Estimates from a network trained on simulations for materials that may not exist (not simulated directly).

At the ML-r2SCAN meta-GGA level, the (001) face of Li-Sr-Ca compound LiSrCa₂ (space group P4mm) shows a surface energy γ of 0.40 J/m^2.